Output of a DFT surrogate for possibly hypothetical materials:

ML-r2SCAN+rVV10 gives TlCsBr2 (#166) a Debye temperature from the mean lattice vibrational frequency of 126 K.
ML-DFT (r2SCAN) predicts that Sr5Hf4Zr2P12 (I4/mmm) has an atomic volume of 23 A^3/atom.
ML-r2SCAN with spin–orbit coupling predicts that PbMg2BaCl8 (#47) has an Eg (r2SCAN+SOC) of 3.9 eV.
ML-DFT (r2SCAN) gives Fe6IrZr (#12) an atomic volume of 14 A^3/atom.
ML-r2SCAN+rVV10 gives amorphous Sb33Te45S22 (at.%) (remark: a learned potential made the glass) a bond length averaged over all bonds of 2.75 Å.
ML-r2SCAN shifted to the HSE06 gap predicts that Sr5As3F (I4/mcm) has a long-wavelength limit of the optical refractive index n∞ of 2.7.
ML-r2SCAN shifted to the HSE06 gap predicts that AlFeMg3GeO8 (#146) has a direct absorption edge (α = 10 μm⁻¹) of 4.5 eV.
ML-DFT (r2SCAN) predicts that InAu6Hf2 (#12) has a mean interband ε″ (800–2500 nm) of 32.